Surrogate-model predictions

formula & symmetry & system & theory & remark & result \\
\hline
polar orthorhombic HfO$_{2}$ & Pca2$_{1}$ & (W$_{\mathrm{Hf}}$ + Cr$_{\mathrm{i}}$) complex & ML-predicted HSE & shallow levels aren't counted & transition level ε(4+/3+) measured from the VBM 2.58 eV \\
α-quartz SiO2 & P3221 & Ga on O's site next to interstitial Na & estimated HSE & shallow levels aren't counted & transition level ε(2+/+) measured from the VBM 2.48 eV \\
α-Al$_{2}$O$_{3}$ & - & (Ag$_{\mathrm{Al}}$ + Hf$_{\mathrm{Al}}$) complex & ML-HSE & shallow levels aren't counted & transition level ε(2-/3-) measured from the VBM 7.9 eV \\
monoclinic ZrO$_{2}$ & - & (V$_{\mathrm{O}}$ + V$_{\mathrm{O}}$) complex & ML-HSE & shallow levels aren't counted & transition level ε(2+/+) measured from the VBM 3.76 eV \\
4H-SiC & - & pair made of niobium replacing carbon and interstitial vanadium & surrogate HSE & shallow levels aren't counted & transition level ε(0/-) measured from the VBM 3.02 eV \\